Surrogate-model predictions

* aluminum nitride, complex of a C substitutional on N and a Mn substitutional on Al: ML-predicted HSE E_bind (positive means attraction) for C(N)^-1 + Mn(Al)^0 → (C(N)-Mn(Al))^-1 0.71 eV
* zinc-blende ZnS (F-43m), P on S's site next to W on Zn's site: estimated HSE E_bind (positive means attraction) for P(S)^-1 + W(Zn)^+1 → (P(S)-W(Zn))^0 1.05 eV
* hafnium silicate (I41/amd), complex of a La substitutional on Si and a H interstitial: ML-HSE E_bind (positive means attraction) for La(Si)^0 + H(i)^+1 → (La(Si)-H(i))^+1 0.68 eV
* GaP (F-43m), C migration by the vacancy mechanism, zinc-blende, on P's site, paired with a vacancy of P, charge +2: ML-estimated r²SCAN migration barrier 2.43 eV
* silicon, complex of substitutional Au and substitutional Sn: estimated HSE E_bind (positive means attraction) for Au(Si)^-1 + Sn(Si)^0 → (Au(Si)-Sn(Si))^-1 0.23 eV
* rhombohedral lithium tantalate, Ge(i) diffusion, doubly positive: estimated HSE migration barrier 1.37 eV
* theta-alumina (C2/m), complex of a Si substitutional on Al and a C interstitial: ML-estimated HSE E_bind (positive means attraction) for Si(Al)^+1 + C(i)^+2 → (Si(Al)-C(i))^+3 -0.86 eV
* monoclinic zirconia, complex of a Hf substitutional on Zr and a Cu interstitial: surrogate HSE (remark: shallow levels aren't counted) charge-state transition level (+2/+1) under the CBM 2.85 eV
* zinc selenide, complex of a Ti substitutional on Zn and a Na interstitial: surrogate HSE (remark: shallow levels aren't counted) charge-state transition level (+3/+2) referenced to the VBM 0.53 eV
* gallium arsenide, complex of a Si substitutional on As and a N interstitial: surrogate HSE (remark: shallow levels aren't counted) charge-state transition level (0/-1) referenced to the VBM 0.94 eV
* rhombohedral LaAlO3 (R-3c), Nb on Al's site next to Zn on Al's site: ML-predicted HSE E_bind (positive means attraction) for Nb(Al)^+2 + Zn(Al)^-1 → (Nb(Al)-Zn(Al))^+1 0.48 eV
* tungstenite (tungsten disulfide) (P63/mmc), complex of a Mg substitutional on W and a Te substitutional on S: ML-predicted HSE (remark: shallow levels aren't counted) charge-state transition level (-2/-3) under the CBM 0.47 eV
* C (Fd-3m), Cd on C's site next to P on C's site: ML-predicted HSE E_bind (positive means attraction) for E_F = E_v + E_g/2 1.23 eV
* zirconium silicate (I41/amd), complex of a La substitutional on Zr and an O vacancy: surrogate HSE (remark: shallow levels aren't counted) charge-state transition level (+1/-1) referenced to the VBM 3.76 eV
* zinc telluride, complex of a Hf substitutional on Zn and a Te vacancy: ML-estimated HSE (remark: shallow levels aren't counted) charge-state transition level (+4/+2) referenced to the VBM 0.17 eV
* c-indium oxide, complex of a Ga substitutional on O and a Sn substitutional on In: estimated HSE (remark: shallow levels aren't counted) charge-state transition level (+6/+4) referenced to the VBM 0.91 eV